Estimates, from a fitted model

For each compound: ML-estimated volume per atom [Å³]; ML-estimated Young's modulus [GPa]; ML-estimated formation enthalpy [eV per atom]; ML-estimated modulus of rigidity [gigapascals]
Ga2In2Li2SiS9 22 53 -1.01 20.6
In2Li2Na4GeTe8 31 21.5 -0.73 8.3
InPdO3F 11.9 138 -1.31 53
FeH4NF4 9.1 42.4 -1.56 17.0
CdGeH8O4F6 9.7 35.6 -1.67 13.9
Rb2Li2TeO5 14.5 67 -1.87 26.3
WZr 19.2 158 -0.05 59
Sr2Cu1.99Mg0.01TeBr2O6 17.6 64 -1.82 24.7
Mg4RbSbO7 (space group P63mc) 11.9 170 -2.62 67
CrFe4SiB2 9.8 313 -0.33 125
SnCdNaAs2 25 52 -0.31 20.4
Ti2Cu9Fe1.5B4.5O22 10.6 123 -1.83 46.7
Mn3Cu0.87Ge0.13N0.9 12.0 204 -0.25 84
Ga5Fe8Au36 16.2 93 0.00 31.4
InRb3P2 35 24.0 -0.50 9.3
RuAg2NaF6 13.6 44.2 -1.81 16.5
BaH16C6Br4N2O 12.5 15.6 -0.45 6.1
PtNi2 12.5 219 -0.09 82
CeTe2O8 (space group Pbca) 13.9 118 -1.79 46.8
AgAlTeF10 14.0 35.9 -2.44 14.3
Ni25Ba6Se27 19.5 70 -0.71 26.7
CdNbKO4 15.4 80 -2.34 29.8
Bi2Mn3O9 11.8 166 -1.69 67
VSe3 (space group P21/m) 21 52 -0.62 21.0